A fitted model's guesses for materials that may not exist.

According to ML-r2SCAN, the Ba–Ge exchange defect in tetragonal barium zinc aluminum germanide BaZnAlGe₂ (space group I4̄m2, No. 119) (charge: 0) has an antisite pair formation energy (nearby sites) of 4.02 eV.